Estimated by a model fitted to DFT

Task: estimate the ML-HSE06 result for one O atom in place of a host S atom as a nearest neighbour of the Cl_S substitutional defect in bulk 2H-MoS2 (remark: shallow levels aren't counted).
Answer: +1/0 level, VBM-referenced 0.88 eV

Q: What does estimated HSE06 give for the first-neighbour pair formed by a vacancy left by a missing N atom and Cl on the N sublattice in h-BN [P63/mmc] (remark: shallow levels aren't counted)?
A: The thermodynamic charge transition level (+2/+1) from the valence band is 1.79 eV.